Machine-learning estimates, not calculations

Within ML-predicted HSE06, the nearest-neighbour pair of a single N atom replacing O and a single Zn atom replacing Ge in rutile GeO2 is found to have a binding energy associated with N_O(+4) + Zn_Ge(0) → N_O–Zn_Ge(+4) of 3.41 eV.